Crystal  Functional  Shortest interatomic distance across the interface [Å]
cubic Fe(110)/cubic InAs(110)  ML-r2SCAN+rVV10  2.39
fcc Al(100)/hexagonal ZnO(11-20), coincidence cell 3  ML-r2SCAN+rVV10  1.80